Estimated by a model fitted to DFT

Bi2O2Se(101) on top of Pb2OClF(111) by surrogate r2SCAN+rVV10 -> separation work 1.04 J/m²
cubic C(111) on top of RbPrSe2(0001) by surrogate r2SCAN+rVV10 -> separation work 0.6 J/m²
Rh(111) on top of β-Co(110) by surrogate r2SCAN+rVV10 -> separation work 4.29 J/m²
Yb(110) on top of NbC(100) by surrogate r2SCAN+rVV10 -> separation work 1.65 J/m²
Fe(110) on top of SiGe(110) by surrogate r2SCAN+rVV10 (remark: this method failed a lab check: work of separation) -> separation work 3.08 J/m²
P63/mmc Mg(10-10) on P63/mcm Zr5Ge3(0001) by surrogate r2SCAN+rVV10 -> separation work 1.86 J/m²
Fe(100) on top of tetragonal MoO2(101) by surrogate r2SCAN+rVV10 -> separation work 2.64 J/m²
ThIr5(0001) on top of Cu(111) by surrogate r2SCAN+rVV10 -> separation work 4.15 J/m²
P42/mnm MoO2(100) on P213 RhSi(100) by surrogate r2SCAN+rVV10 -> separation work 1.38 J/m²
HfS3(001) on top of RbLaO2(10-14) by surrogate r2SCAN+rVV10 -> separation work 0.49 J/m²
P4/mbm Nb3Si2(111) on Pnnm RuSb2(010) by surrogate r2SCAN+rVV10 (remark: this method failed a lab check: work of separation) -> separation work 2.71 J/m²
NdPt2(111) on top of Cu3Au(111) by surrogate r2SCAN+rVV10 -> separation work 3.01 J/m²